The following values are all machine-learning estimates of the named functional's results, rather than calculations or measurements. Some random noise has been added.

The short answer is that the ML-estimated r2SCAN segregation energy (energy change on moving the dopant from inside the semiconductor to its most stable interface site) for Bi (arsenic type) on Si(100) with sulfur at an interstitial site at the interface (remark: an idealized interface) is -3.0 eV.
Going by ML-estimated r2SCAN, the energy of segregation (dopant at the optimal interface site minus dopant in the semiconductor) for the a-ScTaO4/Si(100) interface with an extra molybdenum atom between lattice sites (remark: an idealized interface; a learned potential made the glass) should be -0.2 eV.
Our ML-estimated HSE06 estimate of the binding energy of the complex for neutral defects (positive if bound) for Pd on Cu's site next to interstitial vanadium in Cu2O (Pn-3m) is 1.03 eV.
At the ML-estimated r2SCAN+rVV10 level, the relaxed adhesion energy (work per area to split the interface, minimized over which surface keeps the impurity) for the K(110)/TaN-terminated TaN(10-11) (tungsten carbide structure) boundary decorated with 1.3e15 atoms/cm² of fluorine (remark: this method has passed no lab check, and failed one on pairs that react) is 0.3 J/m2.
The ML-estimated HSE06 functional places the binding energy of the complex for neutral pair from neutral constituents (positive means attraction) for the complex formed by silicon substituting for antimony and fluorine at an interstitial site (Si_Sb–Fᵢ) in zinc-blende GaSb at 0.9 eV.
We consider an overlayer of Au(111) on KCl(001) (rock salt type) with 4.3e14 sulfur atoms per square centimetre at the buried interface (remark: this method failed a lab check: a work of adhesion's change between two substrates), for which the ML-estimated r2SCAN+rVV10 relaxed work of separation (impurity left on the energetically preferred surface) is 0.32 J/m2.
With the ML-estimated HSE06 functional, the complex binding energy (sum of the two neutral formation energies minus that of the neutral pair) for scandium on the Mo sublattice immediately neighbouring one chlorine atom in place of a host S atom in 1L MoS2 works out to 2.4 eV.
As for Fe(110) on Al-terminated LiAlO2(101) (γ-LiAlO2 type) with oxygen impurities at 1.2e15 cm⁻² trapped beneath the film (remark: this method failed a lab check: a work of adhesion's change between two substrates), the relaxed work of separation (cost per unit area of detaching the film, with the impurity on the more favourable face) with ML-estimated r2SCAN+rVV10 comes out at 1.1 J/m2.
We consider the Zr_i defect attached to the dopant-decorated vacancy TeV in α-Ge, for which the ML-estimated HSE06 attachment energy (one extra neutral interstitial joining a neutral cluster, positive if bound) is about 2.7 eV.
